According to ML-r²SCAN, InAsTe3 (space group R3m) (at 300 K) has a lattice thermal diffusivity of 0.6 mm²/s.